# ML estimates for possibly hypothetical materials

When Ge vacancy in Ag2MgGeSe4 (I-42m) (in the growth that favours it most) is calculated with ML-r2SCAN+rVV10 with HSE06 band edges (remark: further charges may be stable), the defect formation energy with EF halfway between the VBM and CBM is 2.63 eV.
When a missing Be atom (v_Be) in beryllium cadmium selenide (BeCdSe₂) (#115) (growth conditions most conducive to defect formation) is calculated with ML-r2SCAN+rVV10 with HSE06 band edges (remark: further charges may be stable), the defect formation energy with EF halfway between the VBM and CBM is 0.65 eV.